Estimated by a model fitted to DFT

{"formula": "Y3Al5O12", "sg": "Ia-3d", "case": "interstitial Mo atom in charge state +2, garnet", "xc": "ML-predicted r2SCAN", "migration enthalpy [eV]": 1.23}